These calculated values have been blurred a little, so none is exact.

Q: What is the approximate DFT-r2SCAN E(impurity at interface) − E(impurity in bulk Si) for S substituting for Ge or Si at the Si/Si$_{0.75}$Ge$_{0.25}$(001) interface (1.66 × 10¹⁴ atoms per square centimeter) (remark: the alloy is an ordered stand-in)? A: -0.1 eV.
Note on Te in place of P at the interface of In0.5Al0.5P on In0.5Ga0.5P(001) (1.55×10¹⁴ per cm²): ΔE$_{seg}$ (In$_{0.5}$Al$_{0.5}$P bulk → interface) with approximate DFT-r2SCAN is -0.12 eV.
For the copper interstitial at the interface between In$_{0.25}$Ga$_{0.75}$N and the GaN(0001) substrate (2.85 × 10¹⁴ atoms per square centimeter), the ΔE$_{seg}$ (GaN bulk → interface) expected from approximate DFT-HSE06 is about -0.47 eV.
Note on the fluorine interstitial at the interface between In$_{0.5}$Al$_{0.5}$As and the InP(001) substrate (1.43 × 10¹⁴ atoms per square centimeter): ΔE$_{seg}$ (In$_{0.5}$Al$_{0.5}$As bulk → interface) with approximate DFT-r2SCAN is 0.0 eV.
The approximate DFT-HSE06 result for the ΔE$_{seg}$ (Al$_{0.25}$Ga$_{0.75}$As bulk → interface) of the hydrogen interstitial at the interface between Al$_{0.25}$Ga$_{0.75}$As and the GaAs(001) substrate (1.56 × 10¹⁴ atoms per square centimeter) is about 0.0 eV.
If you need the ΔE$_{seg}$ (In$_{0.5}$Ga$_{0.5}$As bulk → interface) for an interfacial Ge impurity occupying the Al, Ga or In site in the In$_{0.5}$Al$_{0.5}$As-on-In$_{0.5}$Ga$_{0.5}$As(001) heterostructure (1.44 × 10¹⁴ atoms per square centimeter), approximate DFT-HSE06 gives about 0.02 eV.
Approximate DFT-r2SCAN ΔE$_{seg}$ (In$_{0.5}$Ga$_{0.5}$As bulk → interface) for Se_As at the In$_{0.5}$Al$_{0.5}$As/In$_{0.5}$Ga$_{0.5}$As(001) interface (1.44 × 10¹⁴ atoms per square centimeter): about 0.08 eV.
At the approximate DFT-r2SCAN level, the ΔE$_{seg}$ (In$_{0.25}$Ga$_{0.75}$N bulk → interface) for Ga- or In-site Sn at the In$_{0.25}$Ga$_{0.75}$N-on-GaN(0001) interface (0.95 × 10¹⁴ atoms per square centimeter) is about -0.06 eV.
Note on Ga- or In-site Zn at the In$_{0.25}$Ga$_{0.75}$N-on-GaN(0001) interface (2.85 × 10¹⁴ atoms per square centimeter): ΔE$_{seg}$ (GaN bulk → interface) with approximate DFT-HSE06 is about -0.09 eV.
In approximate DFT-HSE06, the ΔE$_{seg}$ (Al$_{0.5}$Ga$_{0.5}$As bulk → interface) associated with Sc in place of Al or Ga at the interface of Al0.5Ga0.5As on GaAs(001) (1.56×10¹⁴ per cm²) is -0.04 eV.
In the approximate DFT-r2SCAN description of Al- or In-site Ge at the In$_{0.5}$Al$_{0.5}$As-on-InP(001) interface (0.72 × 10¹⁴ atoms per square centimeter), the ΔE$_{seg}$ (InP bulk → interface) is -0.09 eV.
For As_N at the AlN/GaN(0001) interface (2.85 × 10¹⁴ atoms per square centimeter), the ΔE$_{seg}$ (AlN bulk → interface) expected from approximate DFT-r2SCAN is -1.54 eV.
For the chlorine interstitial at the interface between Al$_{0.25}$Ga$_{0.75}$N and the GaN(0001) substrate (2.85 × 10¹⁴ atoms per square centimeter) (remark: a nearly equal site gives another shift), we find the approximate DFT-r2SCAN ΔE$_{seg}$ (GaN bulk → interface) to be about -0.1 eV.
Note on interstitial Cu at the Si$_{0.5}$Ge$_{0.5}$/Si(001) interface (0.84 × 10¹⁴ atoms per square centimeter) (remark: another sort of site lies lower; the alloy is an ordered stand-in): E(impurity at interface) − E(impurity in bulk Si) with approximate DFT-r2SCAN is about -0.02 eV.
